Machine-learning estimates, not calculations

Q: What does ML-predicted r²SCAN+rVV10 give for cubic NdHg (110) deposited on trigonal Ag₂F (101̄0)?
A: The work of separation (WoS) is 2.64 J m-2.